Surrogate-model predictions

Calculations on Fm-3m Rh(111) on Fm-3m Co2FeSi(111) with ML-estimated r2SCAN+rVV10 yield a work of separation (WoS) of 4.95 J/m2.

Calculations on Pt₂Ge₃(100)/Ti₃InN(100) with ML-estimated r2SCAN+rVV10 yield a work of separation (WoS) of 3.35 J/m2.

With ML-estimated r2SCAN+rVV10, we obtain for P-3m1 Ag2F(01-11) on F-43m CuI(100) (remark: this method failed a lab check: work of separation) a work of separation (WoS) of 0.56 J/m2.

With ML-estimated r2SCAN+rVV10, we obtain for I41/amd Mo2N(001) on Pm-3m Ca3PN(100) (remark: this method failed a lab check: work of separation) a work of separation (WoS) of 1.53 J/m2.

Calculations on Mg(10-11)/NaCl(110) with ML-estimated r2SCAN+rVV10 (remark: this method failed a lab check: work of separation) yield a work of separation (WoS) of 0.3 J/m2.

Calculations on VB₂(10-11)/PaIr₃(100) with ML-estimated r2SCAN+rVV10 yield a work of separation (WoS) of 4.28 J/m2.

Calculations on CaCrO₄(100)/LiO(10-10) with ML-estimated r2SCAN+rVV10 yield a work of separation (WoS) of 0.4 J/m2.

With ML-estimated r2SCAN+rVV10, we obtain for Lu(0001)/Fe₂B(101) a work of separation (WoS) of 3.82 J/m2.

Calculations on Bi(0001)/LaOF(100) with ML-estimated r2SCAN+rVV10 (remark: this method failed a lab check: work of separation) yield a work of separation (WoS) of 0.37 J/m2.

Calculations on the Ta(110)/rock salt-type HfN(001) interface with ML-estimated r2SCAN+rVV10 (remark: this method has passed no lab check, and failed one on pairs that react) yield an interfacial cleavage energy of 3.58 J/m2.

With ML-estimated r2SCAN+rVV10, we obtain for Fm-3m ThP(100) on Pm-3m FeRh(110) a work of separation (WoS) of 2.32 J/m2.

With ML-estimated r2SCAN+rVV10, we obtain for ZrSi₂(010)/CaS(100) (remark: this method failed a lab check: work of separation) a work of separation (WoS) of 1.05 J/m2.